Machine-learning estimates, not calculations

surrogate r2SCAN run on Si (space group Fd-3m), Se migration by the interstitial mechanism, diamond-cubic, charge 0 finished: migration barrier = 1.45 eV